Machine-learning estimates, not calculations

α-quartz SiO2, Li_Si-H_i pair by ML-HSE06 (remark: shallow levels aren't counted) → location of ε(-1/-2) above the valence band edge 3.72 eV
monoclinic ZrO2, Ga replacing a Zr atom paired with a Cr atom at an interstitial site by ML-predicted HSE06 → pair binding energy at total charge +1 1.23 eV
4H-SiC, As substituting for Si and Ba occupying one Si site side by side by estimated HSE06 → binding energy for As_Si(+1) + Ba_Si(+1) → As_Si–Ba_Si(+2) -0.08 eV
bixbyite Y2O3, P in interstitial configuration in the +3 charge state by ML-predicted r2SCAN → activation energy for migration 1.78 eV
zinc-blende GaP, vanadium diffusing interstitially, singly positive by ML-r²SCAN → migration barrier 1.02 eV
BN (F-43m), -4 state of Sr(B) diffusing via V(B), zinc-blende by ML-predicted r2SCAN → migration energy 3.57 eV
silicon, complex of an extra, interstitial Fe atom and a N interstitial by ML-estimated HSE06 → binding energy (positive if they attract) (between neutral defects) 1.46 eV
MgO (Fm-3m), B_Mg-N_i complex by ML-estimated HSE06 → pair binding energy at total charge +2 1.74 eV